Estimated by a model fitted to DFT

Calculations on Rb₂PtS₂(001) on a Sb₂Se₃(101) substrate with ML-predicted r2SCAN+rVV10 yield a work of separation per unit area of 0.33 J m⁻². With ML-predicted r2SCAN+rVV10, we obtain for Pnma Sb2S3(101) on F-43m SiC(110) a work of separation per unit area of 0.95 J m⁻². With ML-predicted r2SCAN+rVV10, we obtain for SiTe₂(101̄0) on a Cu₃Al(001) substrate a work of separation per unit area of 1.13 J m⁻². Calculations on TiN(100) on a NaRhO₂(101̄4) substrate with ML-predicted r2SCAN+rVV10 (remark: this method failed a lab check: work of separation) yield a work of separation per unit area of 2.99 J m⁻². With ML-predicted r2SCAN+rVV10, we obtain for Cu(001) on a rock salt-type VC(001) substrate (remark: this method has passed no lab check, and failed one on pairs that react) an interface separation energy of 2.49 J m⁻². Calculations on MgO(100) on a HgF₂(100) substrate with ML-predicted r2SCAN+rVV10 yield a work of separation per unit area of 1.22 J m⁻². Calculations on NbPd₃(101) on a NbAs(001) substrate with ML-predicted r2SCAN+rVV10 yield a work of separation per unit area of 5 J m⁻². Calculations on Li(100) on a Mn₃Ga(001) substrate with ML-predicted r2SCAN+rVV10 yield a work of separation per unit area of 1.96 J m⁻².